Crystal, Method, Remark, Work of separation [J/m²]
CaF2 (111) (Fm-3m)/ZrGe (110) (Pnma) interface, ML-r2SCAN+rVV10, this method failed a lab check, 0.74
HfSi2 (010) (Cmcm)/Cr3C (010) (Pnma) interface, ML-r2SCAN+rVV10, this method failed a lab check, 5.64
"P6/mmm TaB2(10-12) on P-421m AgYTe2(100), fit 2", ML-r2SCAN+rVV10, this method failed a lab check, 1.71
CaO (100) (Fm-3m)/Ag3AsS3 (11-20) (R3c) interface, ML-r2SCAN+rVV10, this method failed a lab check, 0.70
KSmS2 (10-14) (R-3m)/BeO (10-10) (P6_3mc) interface, ML-r2SCAN+rVV10, this method failed a lab check, 0.64
Pd13Te3 (111) (Fd-3m)/HfC (100) (Fm-3m) interface, ML-r2SCAN+rVV10, this method failed a lab check, 2.93
C (0001) (P6_3/mmc)/Ba2MgWO6 (100) (Fm-3m) interface, ML-r2SCAN+rVV10, this method failed a lab check, 0.47
NaF (100) (Fm-3m)/ZnGa2Se4 (110) (Fd-3m) interface, ML-r2SCAN+rVV10, this method failed a lab check, 0.15
Cu (100) (Fm-3m)/YPtSb (110) (F-43m) interface, ML-r2SCAN+rVV10, this method failed a lab check, 2.32
"PbBrF (001) (P4/nmm)/Si (111) (Fd-3m) interface, coincidence cell 3", ML-r2SCAN+rVV10, this method failed a lab check, 0.78
MgF2 (110) (P4_2/mnm)/BaTiO3 (100) (P4mm) interface, ML-r2SCAN+rVV10, this method failed a lab check, 0.85
VFeSb (110) (F-43m)/TiAl3 (112) (I4/mmm) interface, ML-r2SCAN+rVV10, this method failed a lab check, 3.33
P4/mmm NbRu(101) on I-42d CuGaSe2(110), ML-r2SCAN+rVV10, this method failed a lab check, 2.26
CdSnP2 (110) (I-42d)/Ba2ZrO4 (001) (I4/mmm) interface, ML-r2SCAN+rVV10, this method failed a lab check, 0.69
PbTiO3 (100) (P4mm)/BP (110) (F-43m) interface, ML-r2SCAN+rVV10, this method failed a lab check, 1.09
Hf3Ge2 (110) (P4/mbm)/Sb2Te3 (0001) (R-3m) interface, ML-r2SCAN+rVV10, this method failed a lab check, 2.27
AlB2 (0001) (P6/mmm)/SiGe (110) (F-43m) interface, ML-r2SCAN+rVV10, this method failed a lab check, 2.10
Fm-3m Ca(100) on F-43m GaP(110), ML-r2SCAN+rVV10, this method failed a lab check, 1.81
KBr (100) (Fm-3m)/TaN (100) (Fm-3m) interface, ML-r2SCAN+rVV10, this method failed a lab check, 0.41
Cr5B3 (001) (I4/mcm)/TiIr3 (110) (Pm-3m) interface, ML-r2SCAN+rVV10, this method failed a lab check, 6.47
SrTl (110) (Pm-3m)/CuAl (11-2) (C2/m) interface, ML-r2SCAN+rVV10, this method failed a lab check, 1.80
CuAl2 (110) (I4/mcm)/Bi2Ru2O7 (111) (Fd-3m) interface, ML-r2SCAN+rVV10, this method failed a lab check, 3.16
SrCaSn (100) (Pnma)/ZnCO3 (10-14) (R-3c) interface, ML-r2SCAN+rVV10, this method failed a lab check, 0.92
C (0001) (P6_3/mmc)/LiGa (111) (Fd-3m) interface, ML-r2SCAN+rVV10, this method failed a lab check, 0.43